# A fitted model's guesses for known or invented materials (not calculations)

With ML-GGA-PBEsol, we obtain for Ga8SbAs7 [R3m] an enthalpy of formation of -0.28 eV/atom.

With ML-HSE06+SOC, we obtain for the interface of Si0.625Ge0.375 with Si0.78125Ge0.21875 on Ge(001) (remark: this method failed a lab check) a conduction band lineup (Si0.78125Ge0.21875 measured from Si0.625Ge0.375) of -0.15 eV.

With ML-r2SCAN+rVV10, we obtain for Mg4Cd5Se4S5 [C222] a bulk modulus K of 56 GPa.

Calculations on crystalline HfW on amorphous Al2O3 with 4.5 O/nm² between them with ML-r²SCAN (remark: a learned potential made the glass) yield an ideal work of separation with unrelaxed surfaces of 2.90 J/m².

With ML-r2SCAN+U, we obtain for VGaMoO4 [R3m] an estimated bandgap energy of 1.24 eV.

With ML-r²SCAN, we obtain for the ScNi2Ga/GaN(000-1) interface an areal energy density of the interface of 0.35 J/m².

Calculations on the (111) surface of Na3SrMo6Se8 [P-1] with ML-r²SCAN yield an E_surf of 0.42 J/m².

With ML-r²SCAN, we obtain for KNaAgPS4 [I-4] a m_h* of 1.18 m_0.